Learned estimates of DFT results (not simulated directly):

orthorhombic SnGaGd2 [No. 38] was studied in ML-r²SCAN, where its formation energy equals -0.79 eV per atom.
Within ML-r2SCAN+rVV10, P-3m1 Ac2O3(0001) on P42/mnm TiO2(100) (remark: this method failed a lab check) is found to have a work of separation of 1.14 J/m².
monoclinic GaAl2CaClO5 [No. 8] was studied in ML-HSE06, where its estimated band gap equals 5.48 eV.
non-crystalline W0.92Lu0.08O1.152N1.152 was studied in ML-r2SCAN with HSE06's shift (remark: a learned potential made the glass; this method failed a lab check), where its estimated Tauc gap equals 2.91 eV.